| formula | space group | case | method | result |
|---|---|---|---|---|
| Cu6Sr2BaO12 | No. 88 | - | ML-DFT (r2SCAN) | elastic constant (C33) 212 GPa |
| Si22H28Br2S9 | C2 | - | ML-r2SCAN + SOC | r2SCAN gap with the coupling 2.66 eV |
| RhNbO4 | P2/c | - | ML-DFT (r2SCAN) | electron polaron binding 73 meV |
| CsIn2MoF8 | P-1 | - | ML-r2SCAN+U shifted to the HSE06 gap | efficiency of an ideal solar cell 0.5 μm thick by direct absorption 1.7 % |
| SnCe7C4O3 | No. 12 | - | ML-DFT (r2SCAN) | formation energy with spin-orbit coupling -1.56 eV/atom |
| AlPd4Ca2Si3 | No. 115 | - | ML-DFT (r2SCAN) | absorption of a small sphere in water (400 to 700 nm) 35.5 μm²/μm³ |
| ScYCS | No. 186 | - | ML-hybrid DFT (HSE06) | estimated least direct gap 1.27 eV |
| Ti5KSe8 | No. 12 | (100)-oriented surface | ML-DFT (r2SCAN) | tensile surface stress averaged over directions -0.04 N/m |